Rough figures, taken from calculations and perturbed at random

We ran approximate DFT-HSE06 on a complex of substitutional nitrogen on the oxygen site and substitutional lanthanum on the hafnium site in m-HfO$_2$ (remark: La_Hf–N_O(+1) has rearranged away from the named sites; the host may rearrange around La_Hf–N_O(+1)) and found that its binding energy for (La$_\text{Hf}$–N$_\text{O}$)$^{+}$ from La$_\text{Hf}^{-}$ + N$_\text{O}^{2+}$ (positive if bound) is 1.45 eV.